Surrogate-model predictions

wurtzite GaN (P63mc), potassium substituting for gallium paired with oxygen in place of one nitrogen atom; estimated HSE06; binding energy (positive if they attract) (Fermi level at the valence band's top) 0.76 eV
rock-salt MgO, nearest-neighbor pair of a S_O substitution and sodium at a magnesium site; ML-HSE06; energy released by the reaction Na_Mg(-1) + S_O(+2) → Na_Mg–S_O(+1) 1.33 eV
HfSiO4 (I41/amd), vacancy of Hf next to a vacancy of Hf; ML-HSE06; binding energy at E_F = the valence band's top -1.54 eV
HfO2 (Pca21), La_Hf-Co_i complex; estimated HSE06; fixed-charge binding energy for La_Hf(-1) + Co_i(-3) → La_Hf–Co_i(-4) 0.22 eV
β-Ga2O3, Ca on Ga's site next to Te on O's site; ML-predicted HSE06; binding energy (positive if they attract) (Fermi level at the host's own trapped hole's level) 1.9 eV
w-AlN, single Co interstitial and a single Nb atom replacing Al on neighbouring sites; ML-HSE06; binding energy of the pair in charge state +2 -0.13 eV
InGaZnO4 (P2/m), Zn_i interstitial beside lanthanum substituting for gallium, an ordered alloy; ML-predicted HSE06; binding energy for E_F pinned at the valence band's top -0.12 eV
rutile SnO2, one S atom in place of a host O atom paired with Nb substituting for Sn at nearest-neighbour distance; ML-estimated HSE06; binding energy when E_F lies at mid-gap -0.02 eV
zinc-blende GaAs, nearest-neighbor pair of an extra, interstitial Cu atom and Y substituting for Ga; estimated HSE06; E_B (neutral) 0.19 eV
zinc-blende AlAs, extra H atom between lattice sites in the first coordination shell of a vacancy on the Al sublattice; ML-estimated HSE06; binding energy (positive if they attract) (v_Al(-1) + H_i(+1) → v_Al–H_i(0)) 1.79 eV
wurtzite BeO, Nb occupying one Be site directly beside the Si_Be substitutional defect; ML-HSE06; binding energy (positive if they attract) (between neutral defects) 1.47 eV
Hf0.5Zr0.5O2 in hafnia's polar orthorhombic form, with Hf and Zr in alternate (001) planes, complex of C on the Zr site and Zn substituting for Hf; estimated HSE06; reaction energy gain for C_Zr(+3) + Zn_Hf(0) → C_Zr–Zn_Hf(+3) 1.32 eV
orthorhombic Si2N2O, nearest-neighbor pair of a vacancy on the nitrogen site and titanium in place of one silicon atom; ML-predicted HSE06; binding energy, neutral complex from neutral partners 1.55 eV
SiGe, ordered as zinc blende (the real alloy is random), La on Ge's site next to Pd on Ge's site; ML-predicted HSE06; pair binding energy at total charge 0 0.64 eV
zinc-blende ZnTe, Cl at a site normally held by Te next to Al at a site normally held by Zn; ML-predicted HSE06; neutral-state association energy 1.71 eV
diamond (C), complex of molybdenum at a carbon site and a H_i interstitial; ML-estimated HSE06; energy gain upon Mo_C(+1) + H_i(0) → Mo_C–H_i(+1) 2.85 eV
quartz (SiO2) (P3221), Mg_Si substitutional defect and the Na interstitial on neighbouring sites; estimated HSE06; stabilization energy of the pair in Mg_Si(0) + Na_i(+1) → Mg_Si–Na_i(+1) 0.99 eV
wurtzite ZnO, Be on Zn's site next to S on O's site; ML-HSE06; binding energy of the complex formed via Be_Zn(0) + S_O(0) → Be_Zn–S_O(0) 0.25 eV
4H-SiC, As_Si substitution paired with substitutional platinum on the silicon sublattice; ML-HSE06; binding energy with pair and constituents neutral 2.17 eV
germanium, Pd on Ge's site next to Te on Ge's site; ML-HSE06; fixed-charge binding energy for Pd_Ge(0) + Te_Ge(+2) → Pd_Ge–Te_Ge(+2) 0.64 eV
Si-I, interstitial H next to interstitial Mn; ML-estimated HSE06; binding energy evaluated at mid-gap 1.55 eV
bixbyite In2O3 (Ia-3), one Ca atom in place of a host In atom directly beside the F interstitial; surrogate HSE06; binding energy (positive if they attract) (Ca_In(-1) + F_i(0) → Ca_In–F_i(-1)) 0.55 eV
h-BN (P63/mmc), Be_i-Li_i complex; ML-estimated HSE06; binding energy (positive if they attract) (Be_i(0) + Li_i(+1) → Be_i–Li_i(+1)) 0.89 eV
zirconium silicate (I41/amd), aluminum substitutional on silicon next to a vanadium interstitial; ML-HSE; binding energy Eb for p-type limit, EF = Ev (positive means attraction) 0.89 eV